Learned estimates of DFT results for materials that may not exist (not calculations).

ML-r2SCAN run on monoclinic Sr₂Cu(BO₃)₂ [C2/m] finished: electron effective mass m* = 8 mₑ
ML-r2SCAN+rVV10 run on monoclinic Cs₃TlCl₆ [P2₁/c] finished: electron effective mass m* = 1.4 mₑ
ML-r2SCAN run on orthorhombic Sc₂Se₂S [Pmmn] finished: electron effective mass m* = 0.7 mₑ
ML-r2SCAN run on monoclinic KNb₂O₄(AsO₄) [P2₁/c] finished: electron effective mass m* = 4 mₑ
ML-r2SCAN+rVV10 run on tetragonal K₂NaSbSe₄ [I4̄2m] finished: electron effective mass m* = 0.7 mₑ
ML-r2SCAN+rVV10, without spin-orbit coupling, over all directions run on orthorhombic Ba₃SiS [Pnma] finished: electron effective mass m* = 0.5 mₑ
ML-r2SCAN run on tetragonal KSrAs [P4/nmm] finished: electron effective mass m* = 0.25 mₑ
ML-r2SCAN run on orthorhombic Li₂ZnTiO₄ [Pmn2₁] finished: electron effective mass m* = 2.2 mₑ
ML-r2SCAN+rVV10 run on monoclinic Si₇H₅F₂NO [P2₁] finished: electron effective mass m* = 1.3 mₑ
ML-r2SCAN+U run on Zn3Cr2MoO9 [P-3m1] finished: electron effective mass m* = 2.0 mₑ
ML-r2SCAN run on BaAg(SeO3)2 [C2/c] finished: electron effective mass m* = 11 mₑ
ML-r2SCAN run on rhombohedral CsH₆TaO₆ [R3̄m] finished: electron effective mass m* = 1.3 mₑ